Machine-learning estimates for known or invented materials:

rhombohedral FeYSeS₄ (R3), at a temperature of 300 K
functional: ML-r2SCAN
isotopically pure lattice thermal conductivity: 1.7 W/(m K)

orthorhombic NaCuMgTe₂ (sodium copper magnesium telluride) (Cmcm), at a temperature of 300 K
functional: ML-r2SCAN
isotopically pure lattice thermal conductivity: 0.7 W/(m K)

tetragonal Mg₂HgZnSe₄ (magnesium mercury zinc selenide) (I4̄2m)
functional: ML-r2SCAN
mean lattice thermal conductivity with one isotope of each element at 300 K by the Boltzmann equation in r2SCAN: 2.7 W/(m K)

hexagonal Al₅C₃N (P6₃mc)
functional: ML-r2SCAN
mean lattice thermal conductivity with one isotope of each element at 300 K by the Boltzmann equation in r2SCAN: 25 W/(m K)

monoclinic Pr₂Sc₂Te₃Se₃ (Cc), at a temperature of 300 K
functional: ML-r²SCAN+rVV10
isotopically pure lattice thermal conductivity: 1.2 W/(m K)

cubic BaLaAlSiO₆ (F4̄3m)
functional: ML-r2SCAN
mean lattice thermal conductivity with one isotope of each element at 300 K by the Boltzmann equation in r2SCAN: 9 W/(m K)

monoclinic U₂GeO₄ (C2/m), temperature: 300
functional: ML-r2SCAN
mean lattice thermal conductivity with one isotope of each element at 300 K by the Boltzmann equation in r2SCAN: 4 W/(m K)

triclinic GdTa₂NbCo₂O₁₂ (P1̄), at a temperature of 300 K
functional: ML-r2SCAN
isotopically pure lattice thermal conductivity: 5 W/(m K)